All results below come from a machine-learned surrogate that estimates what the named method would give; none is a calculation or measurement. Some random noise has been added.

What does ML-estimated r²SCAN give for the segregation energy per atom (most stable interface position minus a position inside the semiconductor) of Be occupying one Si site at the interface between Nb2Se and Si (001) (remark: an idealized interface)? -1.79 eV.
[ML-estimated HSE06] The E_bind (neutral defects, positive means attraction) for the Ag-Cu pair (Ag_i–Cu_Ge) in zinc-blende Si0.5Ge0.5 (an ordered alloy) is 1.36 eV.
For reference, the ML-estimated r²SCAN work of separation after relaxation for the Zn (0001)/TaB (111) junction incorporating H at a coverage of 1/4 ML (remark: not checked against measurements) is 1.67 J/m^2.
Property: segregation energy; system: interstitial O at the interface of Si (001) with an overlayer of Nb4N5 (remark: an idealized interface); ML-estimated r²SCAN value: -0.60 eV.
The entry for one Ag atom in an interstitial position at the interface of LaSi2 on SiGe (001) (remark: an idealized interface) records the ML-estimated r²SCAN solute segregation energy (energy with the dopant at its preferred interface site less that with it in the semiconductor) as -2.9 eV.
ML-estimated HSE06 | a complex of one Hf atom adsorbed on the sheet and F on the S sublattice at nearest-neighbour separation in WS2 monolayer (remark: all defects neutral) | binding energy | 3.14 eV
Q: What is the ML-estimated r²SCAN impurity-modified work of separation for an overlayer of La (111) on Ti2N (101) with 2.6e14 F atoms per square centimetre at the buried interface (remark: not checked against measurements)? A: 1.7 J/m^2.
